Estimated by a model fitted to DFT

monoclinic HfO2 (P21/c), 1NN complex of substitutional W on the Hf site with the P_Hf substitutional defect
functional: ML-predicted HSE06
binding energy, neutral complex from neutral partners: 0.4 eV